Estimated by a model fitted to DFT

[surrogate HSE06] zinc-blende InP, As at an In site next to a Ni_i interstitial: defect-pair binding energy for As_In(+1) + Ni_i(0) → As_In–Ni_i(+1) = 0.36 eV
[ML-estimated HSE06] α-quartz SiO2, Ba on Si's site next to Ga on O's site: charge-neutral pair binding energy = 6.51 eV
[ML-predicted HSE06] c-In2O3, interstitial Fe and the O vacancy on neighbouring sites: binding energy (Fermi level at mid-gap) = -1.03 eV
[estimated HSE06] polar orthorhombic HfO2, interstitial Co next to interstitial N: fixed-charge binding energy (q = +1) = 0.97 eV
[estimated HSE06] periclase (MgO), As on O's site next to interstitial Mn (remark: shallow levels aren't counted): 0/-1 ionization level above the VBM = 5.33 eV
[ML-predicted HSE06] monoclinic ZrO2, F in place of one O atom paired with a Mn interstitial (remark: shallow levels aren't counted): +2/+1 ionization level above the VBM = 3.24 eV
[estimated HSE06] zinc-blende GaAs, 1NN complex of Se at a site normally held by As with a vacant Ga site: fixed-charge binding energy (q = 0) = 0.93 eV
[ML-predicted HSE06] HfZrO4 [Pc], W on Hf's site next to interstitial Li, an ordered alloy (remark: shallow levels aren't counted): thermodynamic +3/+2 level above the valence band = 3 eV
[estimated HSE06] α-GaN, Mn_Ga-S_N pair (remark: shallow levels aren't counted): ε(+1/0) − E_V = 1.22 eV
[surrogate HSE06] 4H-SiC [P63mc], one Te atom in place of a host C atom and Sb at a site normally held by C on neighbouring sites: binding energy when E_F lies at the valence band's top = -1 eV
[ML-predicted HSE06] rhombohedral LaAlO3, Li_La substitutional defect with Ag occupying one Al site as its nearest neighbour: binding energy, neutral complex from neutral partners = 1.31 eV
[ML-estimated HSE06] diamond-cubic Ge [Fd-3m], Bi on Ge's site next to interstitial K: binding energy of the pair in charge state 0 = 0.02 eV
[ML-r2SCAN] rock-salt TiN, vacancy-assisted In on N sites (with V_N): migration barrier = 3.87 eV
[ML-predicted HSE06] fluorite CaF2, Mg_Ca substitutional defect with Re occupying one Ca site as its nearest neighbour (remark: shallow levels aren't counted): location of ε(-1/-2) above the valence band edge = 8.81 eV
[ML-predicted HSE06] crystalline InGaZnO4, with Ga and Zn ordered in rows, complex of Ge in place of one Ga atom and S at an O site (remark: shallow levels aren't counted): transition level for +5/+3 relative to the VBM = 0.21 eV
[ML-r2SCAN] TiO2 [P42/mnm], H_int [-1], rutile: migration barrier = 0.8 eV